{"compound": "Ca3AlZnSi4", "space_group": "Imm2", "method": "ML-r²SCAN", "plasma energy in r2SCAN [eV]": 3.27}
{"compound": "ZrTi3Cu2Rh6W2", "space_group": "P4/mmm", "method": "ML-r²SCAN", "plasma frequency [eV]": 4.09}
{"compound": "NdCu4Au", "space_group": "Ama2", "method": "ML-r²SCAN", "plasma frequency [eV]": 3.91}
{"compound": "MgZn3Sb3", "space_group": "R-3", "method": "ML-r²SCAN", "plasma frequency [eV]": 3.20}
{"compound": "Fe9ZnGe2", "space_group": "P-3m1", "method": "ML-r²SCAN", "plasma frequency [eV]": 5.16}
{"compound": "ZnCu", "space_group": "Cm", "method": "ML-r²SCAN", "plasma frequency [eV]": 8.75}
{"compound": "CaAlO2", "space_group": "Imma", "method": "ML-r²SCAN", "plasma frequency [eV]": 1.84}
{"compound": "Ca5Ir2Se5", "space_group": "C2/m", "method": "ML-r²SCAN", "plasma frequency [eV]": 1.76}
{"compound": "Zr2VN3", "space_group": "Immm", "method": "ML-r²SCAN", "plasma frequency [eV]": 3.46}
{"compound": "Sr2CaRh", "space_group": "Pnma", "method": "ML-r²SCAN+rVV10, from the Fermi surface", "mean plasma frequency [eV]": 2.23}
{"compound": "WNiY", "space_group": "Imm2", "method": "ML-r²SCAN", "plasma frequency [eV]": 3.71}
{"compound": "Ru6Al5Ge", "space_group": "Cmmm", "method": "ML-r²SCAN", "plasma frequency [eV]": 6.48}